Neural-network predictions for known or invented materials

At the ML-r2SCAN meta-GGA level, W₀.₅₈Al₀.₂₁Cu₀.₁₃Fe₀.₀₈ glass (remark: a learned potential made the glass; the modulus is about 15% above a fully relaxed glass's) shows a Young's modulus of 180 GPa.
According to ML-r2SCAN meta-GGA, amorphous Ca67Mg27Cu6 (remark: a learned potential made the glass; the modulus is about 15% above a fully relaxed glass's) has a Young's modulus of 20.1 GPa.